compound; symmetry; system; functional; remark; result
Na5GdNb4Mo6O28; P1; at 300 K; ML-r2SCAN; -; κL (isotopically pure) 3.17 W/m-K
SrAg2In2; I4/mmm; (103) surface; ML-r2SCAN; -; ΔE_Cl* (r2SCAN) -1.95 eV
PbAlTe3; P-1; -; ML-r²SCAN+rVV10; -; heat of formation -0.37 eV/atom
Ba3Be2Si2; R-3m; (0001) surface; ML-r2SCAN; -; electron work function 2.57 eV
a-Ti–Ba–Ge–O (15.5 at.% Ti, 13.6 at.% Ba, 8.7 at.% Ge and 62.1 at.% O); -; -; ML-r²SCAN+rVV10; a learned potential made the glass; formation energy E_f -2.98 eV/atom
β-In0.5Ga1.5O3/β-AlGaO3 heterojunction on β-Ga2O3(010); -; -; an ML model of a dielectric-dependent hybrid + SOC; this method failed a lab check; barrier height for holes going from β-In0.5Ga1.5O3 to β-AlGaO3 0.04 eV
BaHgTe2; Pca21; -; ML-r²SCAN+rVV10; -; electron band mass 0.35 m0
In0.5Ga0.5P/Al0.1875Ga0.8125As0.875P0.125 heterojunction on Ge(110); -; -; ML-HSE06 + SOC; this method failed a lab check; barrier height for holes going from In0.5Ga0.5P to Al0.1875Ga0.8125As0.875P0.125 -0.32 eV
a-HfO2 covered by largely disordered Mg3Ba; -; -; ML-r2SCAN; a learned potential made the glass; ideal work of separation with unrelaxed surfaces 2.24 J m-2
Mg3CdSe4; P-43m; Se migration by the interstitial mechanism, path: the easiest; ML-r²SCAN on a learned potential's paths; -; migration barrier Em 0.46 eV
a-GeSiSb (atomic ratio Ge:Si:Sb = 48:44:8); -; -; ML-r²SCAN+rVV10; a learned potential made the glass; mass density ρm 4.54 g/cc
Rb3W2Cl9; P63/mmc; -; ML-r²SCAN+U+rVV10; without LO-TO splitting; ω_max(Γ) 339 cm^-1
Hf2S11; Amm2; -; ML-r²SCAN+D4; -; predicted band gap 1.19 eV
Ba3Fe2N4; Pnna; -; ML-r2SCAN; -; electron band mass 2.9 m0
Ba2SnGe2O7; P-421m; -; ML-r²SCAN+U and HSE06; -; optical dielectric constant 3.28
amorphous As21Si44S26Te9; -; -; ML-r²SCAN+rVV10; a learned potential made the glass; formation energy E_f -0.15 eV/atom
Sc2NiC3; Immm; -; ML-r²SCAN, quasi-harmonic to first order; -; average linear CTE at 300 K (r2SCAN) 7.6 ppm/°C
SrGeO3/KNbO3 heterojunction on NaNbO3(001); -; -; an ML model of a dielectric-dependent hybrid + SOC; this method failed a lab check; barrier height for holes going from SrGeO3 to KNbO3 0.21 eV
half-Heusler YPtSb(110) covered by cubic KBr(110); -; -; ML-r²SCAN+rVV10 with HSE06 band edges; -; barrier height for holes going from KBr to YPtSb -4.65 eV
Zn4La3Co5O16; R32; -; ML-HSE06; without LO-TO splitting; ω_max(Γ) 710 cm^-1
Ca6PtO8; Fm-3m; antisite Ca on the Pt sublattice, in the growth that favours it most; ML-r²SCAN with HSE06 band edges; further charges may be stable; defect formation energy at mid-gap 1.87 eV
P-421m AgYTe2(001) on Pnma GeS(100); -; -; ML-r²SCAN+rVV10 with HSE06 band edges; -; barrier height for holes going from AgYTe2 to GeS 0.19 eV
ThInPt4; F-43m; -; ML-r2SCAN; -; plasma frequency ωp 3.08 eV
AlAs0.875P0.125/AlAs0.75Sb0.25 on GaAs(110); -; -; ML-HSE06 + SOC; this method failed a lab check; barrier height for holes going from AlAs0.875P0.125 to AlAs0.75Sb0.25 -0.59 eV
Si(100) contacted by Hf5Ga3; -; -; ML-r2SCAN; -; energy per unit interface area 0.24 J m-2
Ge(110) contacted by TaAl3; -; -; ML-r²SCAN with HSE06 band edges; this method failed a lab check; n-type barrier height 0.50 eV
monolayer antimonene on IrO2(110); -; -; ML-r²SCAN+rVV10 with HSE06 band edges; this method failed a lab check; n-type barrier height 0.81 eV
ordered GeTe0.75S0.25; Pmn21; -; ML-r²SCAN+rVV10; -; electron band mass 0.263 m0
BiGaS3; Pm; -; ML-r2SCAN; -; high-frequency dielectric constant ε∞ (r2SCAN) 7.06
a-Hf–Ge–O (23.3 at.% Hf, 10 at.% Ge and 66.7 at.% O); -; -; ML-r2SCAN; a learned potential made the glass; total dielectric constant (electronic + ionic) 15.0
CsDyS4; P4/nbm; Ni substituting for S; ML-r²SCAN+rVV10 with HSE06 band edges; "further charges may be stable; 4f levels left out"; transition level ε(-/0) measured from the VBM 1.06 eV
NiW2GeO6; C2/c; -; ML-HSE06; -; optical dielectric constant 6.52